Estimated by a model fitted to DFT

crystal  space group  case  theory  remark  result
HfO2  Pca21  vacancy-assisted Te on O sites (with V_O), q = 0, polar orthorhombic  ML-estimated r2SCAN  -  hopping barrier for long-range diffusion 3.05 eV
quartz-type GeO2  -  P(i) in the +3 charge state  ML-r2SCAN  -  kinetic barrier to long-range diffusion 1.61 eV
rutile TiO2  -  C interstitial paired with an O_i interstitial  ML-estimated HSE06  -  binding energy (positive if they attract) (C_i(0) + O_i(-2) → C_i–O_i(-2)) 0.6 eV
Ge-I  -  Bi on Ge's site next to Hf on Ge's site  surrogate HSE06  -  binding energy (positive if they attract) (between neutral defects) 0.11 eV
GaP  F-43m  migration of interstitial Ta, zinc-blende, charge 0  ML-HSE06  -  activation energy for migration 1.61 eV
InP  -  Ga on interstitial sites with charge -1, zinc-blende  estimated r2SCAN  -  kinetic barrier to long-range diffusion 1 eV
α-Al2O3  -  Na occupying one Al site directly beside N occupying one O site  ML-estimated HSE06  -  complex binding energy, N_O(0) + Na_Al(-2) → N_O–Na_Al(-2) 0.15 eV
orthorhombic Si2N2O  -  +1 state of Y_int  estimated HSE06  -  migration barrier 0.97 eV
2H-WS2  P63/mmc  C on the S sublattice next to Sr occupying one W site  ML-estimated HSE06  shallow levels aren't counted  -1/-2 ionization level above the VBM 0.98 eV
wurtzite GaN  -  Zn on the Ga sublattice and one Sr atom in place of a host Ga atom on neighbouring sites  ML-predicted HSE06  shallow levels aren't counted  transition level for +1/0 relative to the VBM 0.3 eV
β-Ga2O3  -  magnesium at a gallium site next to a nickel interstitial  ML-predicted HSE06  shallow levels aren't counted  charge transition level (0/-1) below the conduction band minimum 0.48 eV
periclase (MgO)  -  complex of a fluorine interstitial and interstitial hydrogen  surrogate HSE06  -  binding energy (attraction positive) for F_i(+1) + H_i(+1) → F_i–H_i(+2) 0.04 eV
HfSiO4  -  Mn_i [0], zircon-type  ML-predicted r2SCAN  -  rate-limiting migration barrier 0.49 eV
SiGe, ordered as zinc blende (the real alloy is random)  -  interstitial Pd atom, q = +1  estimated HSE06  -  energy barrier for diffusion (excluding formation) 0.4 eV
CuAu-type InGaAs2  -  Ta_In-Ti_In complex, an ordered alloy  ML-HSE06  shallow levels aren't counted  +2/+1 thermodynamic level below the CBM 0.31 eV
Hf0.5Zr0.5O2 in hafnia's polar orthorhombic form, with Hf and Zr in alternate (001) planes  -  C on Zr's site next to F on O's site  ML-HSE06  shallow levels aren't counted  -3/-5 level, VBM-referenced 5.11 eV
zincite (ZnO)  -  zinc atom at an interstitial site beside selenium replacing an oxygen atom  ML-predicted HSE06  -  complex binding energy with E_F at mid-gap 0.29 eV
diamond cubic Si  -  F_i-Na_i pair  surrogate HSE06  -  fixed-charge binding energy (q = 0) 0.82 eV
bixbyite In2O3  -  Cu_i defect immediately neighbouring a single Zn atom replacing In  ML-predicted HSE06  -  binding energy associated with Zn_In(-1) + Cu_i(+2) → Zn_In–Cu_i(+1) 1.54 eV
zinc-blende ZnSe  -  complex of a Ti atom occupying a Zn site and a missing Zn atom  surrogate HSE06  shallow levels aren't counted  position of the 0/-1 level above the VBM 1.69 eV
wurtzite AlN  -  complex of an As_N substitution and a Fe atom occupying an Al site  ML-estimated HSE06  -  neutral-state association energy 0.54 eV
Sc2O3  Ia-3  -1 state of B(i), bixbyite  ML-predicted r2SCAN  -  migration barrier 2.02 eV
h-BN  P63/mmc  nearest-neighbour pair of P substituting for B and Si at a site normally held by B  ML-HSE06  shallow levels aren't counted  transition level above valence band (+2/+1) 1.78 eV
fluorite-type CoSi2  -  substitutional As on the Co sublattice diffusing with a Co vacancy  ML-estimated r2SCAN  -  long-range migration barrier 2.84 eV